ML estimates for materials that may not exist (not calculations):

Within ML-r2SCAN+rVV10, Ta2TeSe3 (space group P-6m2) is found to have a sunlight absorbed by an opaque piece of 68 %.
monoclinic Au2W2AlMn16Zr9La3 (space group Cm) was studied in ML-r²SCAN, where its sunlight absorbed by an opaque piece equals 41 %.